La3SbO3 in C2/m, at 300 K by ML-DFT (r2SCAN) -> isotopically pure lattice thermal conductivity 2.53 W/m·K
ZnIn2SeS3 in P1 by ML-r2SCAN+rVV10 -> κL (avg., isotopically pure, 300 K, r2SCAN-BTE) 6.9 W/m·K
MgTe2 in Pa-3 by ML-r2SCAN+rVV10 -> κL (avg., isotopically pure, 300 K, r2SCAN-BTE) 4.7 W/m·K
BaO3Se in Pnma, at 300 kelvin by ML-DFT (r2SCAN) -> isotopically pure lattice thermal conductivity 2.22 W/m·K
Ba2O6ScTa in Fm-3m, at 300 kelvin by ML-DFT (r2SCAN) -> isotopically pure lattice thermal conductivity 7.7 W/m·K
Li7O6Sb in R3, at 300 kelvin by ML-r2SCAN+U -> isotopically pure lattice thermal conductivity 4.9 W/m·K
Al2Cs4F12KLi in R-3m, at 300 kelvin by ML-DFT (r2SCAN) -> isotopically pure lattice thermal conductivity 0.90 W/m·K
LiCa2PH2N4 in P21212, at 300 K by ML-DFT (r2SCAN) -> isotopically pure lattice thermal conductivity 3.5 W/m·K
As2HfO8Sr in C2/m, at 300 kelvin by ML-DFT (r2SCAN) -> isotopically pure lattice thermal conductivity 1.67 W/m·K
AgBeGaSe3 in Cm, at 300 kelvin by ML-DFT (r2SCAN) -> isotopically pure lattice thermal conductivity 3.12 W/m·K
FO3Re in P2/c, at 300 kelvin by ML-r2SCAN+rVV10 -> isotopically pure lattice thermal conductivity 1.62 W/m·K
CoFr7Mg28Sb22Zr in P2_1 by ML-DFT (r2SCAN) -> κL (avg., isotopically pure, 300 K, r2SCAN-BTE) 0.70 W/m·K
InScTe3 in P61 by ML-DFT (r2SCAN) -> κL (avg., isotopically pure, 300 K, r2SCAN-BTE) 1.31 W/m·K
AgBa2F6 in Cmce, at 300 kelvin by ML-r2SCAN+rVV10 -> isotopically pure lattice thermal conductivity 1.49 W/m·K
K2O12PdTe3 in R-3m, at 300 kelvin by ML-DFT (r2SCAN) -> isotopically pure lattice thermal conductivity 2.97 W/m·K
PaPu2Rb2S6 in C2/m, temperature: 300 by ML-r2SCAN+rVV10 -> κL (avg., isotopically pure, 300 K, r2SCAN-BTE) 1.91 W/m·K